SrMg2BiSb (space group P3m1) / ML-HSE06 / optical dielectric constant: 9.4